ML estimates for real and hypothetical materials (not simulated directly)

## Cu2Bi2O5 (Pbcn)
ML-HSE results
predicted energy band gap: 2.81 eV

## Ag3LaSb2 (Pmma), (211) facet
ML-RPBE results
RPBE-calculated adsorption energy E_ads for OH: -0.84 eV

## Cs2Ge2O3 (I213)
ML-r²SCAN results
heat of formation: -1.57 eV/atom

## Sr2GeSe3 (C2/c)
ML-HSE results
predicted energy band gap: 2.66 eV

## RhMg6Hf2 (R3m)
ML-r²SCAN results
heat of formation: -0.15 eV/atom

## Ga2Mg3SrS7 (P21/m)
ML-HSE06+D3 results
predicted energy band gap: 3.55 eV

## CdZn4Be3Se8 (Cmm2), Be vacancy, in the growth that favours it most
ML-r²SCAN+rVV10 with HSE06 band edges results
remark: further charges may be stable
formation energy ΔEf with the Fermi level at the center of the bandgap: 0.44 eV

## carbon(110) (diamond type) covered by AgMg(110)
ML-r²SCAN+rVV10 results
remark: this method failed a lab check
ideal work of separation: 2.71 J m-2

## Ga2LaLi3 (C2/m), (51-2) facet
ML-r²SCAN+rVV10 results
γ_surf: 0.89 J m-2

## Rb4MgP2 (P21/c)
ML-r²SCAN, quasi-harmonic to first order results
mean linear thermal expansion coefficient at room temperature from r2SCAN: 29.2 ppm/K

## SiO2-SrO glass (44 mol% SrO, balance SiO2)
ML-r²SCAN+rVV10 results
remark: a learned potential made the glass
E: 63 GPa

## VPaCs2O6 (Fm-3m), neutral Vac_O center, under oxygen-rich conditions
ML-r²SCAN results
defect formation enthalpy ΔHf: 3.32 eV

## Ge13H11N7S3 (P2/c)
ML-r²SCAN+rVV10 results
electron effective mass m*: 0.98 mₑ

## Rh2CoYB (P4/mmm)
ML-r²SCAN results
predicted energy band gap: 0.00 eV

## SiO2-MgO-B2O3 glass (34.5 mol% MgO and 14.9 mol% B2O3, balance SiO2)
ML-r²SCAN with HSE06's shift results
remark: a learned potential made the glass; this method failed a lab check
predicted Tauc gap: 6.58 eV

## MoCr2Al2O12 (P-1)
ML-r²SCAN results
electron effective mass m*: 10.8 mₑ

## Mg3RuPd (Cmmm)
ML-r²SCAN results
heat of formation: -0.27 eV/atom

## YNiAs (Pnma)
ML-GGA-PBEsol results
heat of formation: -1.08 eV/atom

## C2/m CuAl(001) on Pm-3m KZnF3(100)
ML-r²SCAN+rVV10 with HSE06 band edges results
remark: this method failed a lab check
φBn: 1.76 eV

## interface of silicon with In0.0625Al0.875Ga0.0625As (substrate: In0.09Ga0.91As(001))
ML-HSE06 with spin–orbit coupling results
remark: this method failed a lab check
Ev(Si) - Ev(In0.0625Al0.875Ga0.0625As): 0.38 eV

## Ni3Pt2B2 (C2/m)
ML-r²SCAN results
ωp: 4.58 eV

## bilayer AuNbTe2
ML-r²SCAN+rVV10 results
remark: this method failed a lab check
W_sep: 0.403 J m-2

## Pt8Cu4Zn12Mg3Sr9 (P-62m)
ML-r²SCAN results
ωp: 3.59 eV

## ZnO-SiO2-WO3-GeO2 glass (28 mol% SiO2, 12 mol% WO3 and 9 mol% GeO2, balance ZnO)
ML-r²SCAN+rVV10 results
remark: a learned potential made the glass
ρ: 4.66 g/cm3